Estimates from a network trained on simulations for real and hypothetical materials (not first-principles results)

Within ML-r2SCAN meta-GGA, Ga2Ir2Sc in P4/nmm, tetragonal is found to have a largest principal value of ω_p of 4.55 eV. Cu2ZrP2 in P-3m1, trigonal was studied in ML-r2SCAN meta-GGA, where its largest principal value of ω_p equals 2.89 eV. Within ML-r2SCAN meta-GGA, Rh3AgPd4 in P2/m, monoclinic is found to have a largest principal value of ω_p of 6.02 eV. Within ML-r2SCAN meta-GGA, Au3TaTi2 in Imma, orthorhombic is found to have a largest principal value of ω_p of 5.15 eV.